Learned estimates of DFT results for possibly hypothetical materials:

According to ML-r2SCAN+rVV10, amorphous Si₀.₇₂La₀.₁₈Ca₀.₁OxNy (N/(N+O) = 0.5) (remark: a learned potential made the glass) has a material density of 3.66 g/cc. According to ML-r2SCAN, the SiO₂–Hf₃Zn interface (remark: a learned potential made the glass; this method failed a lab check) has an eWF of 3.81 eV. At the ML-HSE06 level, C₅H₁₁CuNO₇P in P2₁, monoclinic shows an estimated Eg of 3.94 eV. At the ML-r2SCAN level, the HfO₂–Cd₃Hf interface (remark: a learned potential made the glass) shows an unrelaxed work of adhesion of 1.47 J m⁻². At the ML-r2SCANh level, SrPbTi2O6 in P63mc shows a high-frequency relative permittivity of 5.49. At the ML-r2SCAN+rVV10 with HSE06 band edges level, TiN(001) on BaO(110) (rock salt structure) shows an electron barrier height of -0.05 eV. According to ML-HSE06, amorphous Se89Y11 oxide (remark: a learned potential made the glass) has an estimated electronic gap counting tail states of 4.32 eV. According to ML-r2SCAN, AgNa₂AsO₄ in Pmn2₁, orthorhombic has an electron effective mass of 0.43 m0. According to ML-r2SCAN, intermetallic La₂Zn₃ in Cmcm, orthorhombic has a bulk modulus K of 47.4 GPa. At the ML model of a dielectric-dependent hybrid + spin-orbit coupling level, the β-(Al₀.₂₅Ga₀.₇₅)₂O₃–β-(Al₀.₆₂₅Ga₀.₃₇₅)₂O₃ heterointerface on a (001) β-Al₁.₅Ga₀.₅O₃ substrate (remark: this method failed a lab check) shows a ΔEc (second layer relative to the first layer) of 0.81 eV. According to ML-HSE06, the (010) surface of BaYCuSe3 in Cmcm (from the bulk band edges) has a VBM depth below vacuum of 2.87 eV. According to ML-r2SCAN, a neutral missing Li atom (v_Li) in LiCa₂Si₃ (lithium calcium silicide) in Pnnm, orthorhombic (Li-rich) has an E_f of 1.35 eV. According to ML-r2SCAN, a neutral missing Te atom (v_Te) in MgSiTe₃ in P2₁/c, monoclinic (Te-rich) has an E_f of 1.42 eV. At the ML-r2SCAN+rVV10 level, Rb₂Pb₂USe₆ (rubidium lead uranium selenide) in C2/m, monoclinic shows an estimated Eg of 0.92 eV. At the ML-r2SCAN level, a film of LaSn₃ on AlN (0001̄) shows an interface energy of 1.37 J m⁻². According to an ML model of the study of adsorption in HSE06 (starting from r2SCAN's structures), a (001)-oriented surface of Mg₃Ni₂Ge₃ (magnesium nickel germanide) in Cmcm, orthorhombic has a HSE06-calculated chlorine adsorption energy ΔE_Cl of -1.67 eV.